compound & symmetry & case & functional & remark & result \\
\hline
Fe$_{3}$Mg$_{4}$ intermetallic & R3, no. 146 & - & ML-r2SCAN meta-GGA & - & ΔE$_{f}$ 0.15 eV/atom \\
non-crystalline Si$_{25.7}$Ta$_{7.7}$Mg$_{3.3}$O$_{41.8}$N$_{21.5}$ & - & - & ML-r2SCAN meta-GGA & a learned potential made the glass & estimated gap with tail states 2.52 eV \\
Zn2GeO4 & Pmm2 & Cl on O's site & ML-r2SCAN with HSE06 band edges & further charges may be stable & donor level (+1/0) above E$_{v}$ 3.31 eV \\
HMgGaMo3O12 & Pna21 & temperature: 300 & ML-r2SCAN meta-GGA & - & isotopically pure average lattice thermal conductivity at 300 K (r2SCAN, BTE) 1.05 W/(m K) \\